Within ML-r²SCAN, LaAl₃Co₂Sn₆ (P6₃/mcm) is found to have a mean atomic volume of 22 Å^3/atom.